We used a machine-learned model to estimate what the named method would give for every value below; these are not calculations or measurements. Some random noise has been added.

Estimated Eb (isolated defects minus complex) for neutral defects for an interstitial Na atom adjacent to a substitutional O dopant in Si (silicon) (surrogate HSE06 hybrid DFT): about 1.9 eV.
Here the attachment energy (one extra neutral interstitial joining a neutral cluster, positive if bound) for interstitial sodium added to the AsV cluster in diamond cubic Si (Fd-3m) is given by surrogate HSE06 hybrid DFT as 2.2 eV.
Surrogate HSE06 hybrid DFT puts the total vacancy-dopant binding energy for the vacancy-dopant cluster Sb2As2V in diamond cubic Si (Fd-3m) (remark: all defects neutral) at about 6.67 eV.
With the surrogate HSE06 hybrid DFT functional, the binding energy (positive if they attract) (between neutral defects) for the Ni–Cu complex ($\mathrm{Ni_{Ge}}$–$\mathrm{Cu_{i}}$) in zinc-blende Si$_{0.5}$Ge$_{0.5}$ (an ordered alloy) works out to 1.87 eV.
Applied to Ga on Ge's site next to interstitial Hf in zinc-blende SiGe (F-43m, an ordered alloy), surrogate HSE06 hybrid DFT gives the association energy (positive = bound) for neutral defects as 1.5 eV.
